compound  space group  system  functional  remark  result
orthorhombic PaPtIrKAs  Imm2, No. 44  (112) surface  ML-RPBE  -  RPBE adsorption energy of OH -1.29 eV
trigonal Pt₈Pb intermetallic  P3̄1m, No. 162  -  ML-r²SCAN  -  shear modulus μ 38.7 GPa
amorphous SiO2/HfO2 with an oxide layer of 75% Cs and 25% Sr  -  -  ML-r²SCAN  a learned potential made the glass; this method failed a lab check; the HfO2 is largely crystalline  Vt shift -2.056 V
orthorhombic tin manganese bromide SnMnBr₃  Pbcn, No. 60  -  ML-r2SCAN+U+rVV10  -  hole effective mass mp* 1.55 mₑ